Estimates, from a fitted model

# ML-estimated heat of formation [eV per atom]; ML-estimated coefficient of thermal conductivity [W/(m K)]; ML-estimated mean atomic volume [Å³]; ML-estimated bulk modulus [GPa]
RbAgSe | -0.79, 0.88, 28.4, 28
Na9Mg3Al3As6P2 | -0.67, 1.80, 23.0, 35
NI3 (C2/m, #12) | 0.34, 1.18, 36.7, 9
Rb8NaYSe3Cl24 | -1.6, 0.52, 28.8, 14
GdYSb2 | -1.3, 7.0, 29.5, 59
Rb6Li2Cr3PtO15 | -1.9, 1.28, 16.67, 34
Si0.76N0.24 | -0.23, 25.2, 15.21, 100
Y3Hg2I13 | -1.1, 0.482, 41.2, 13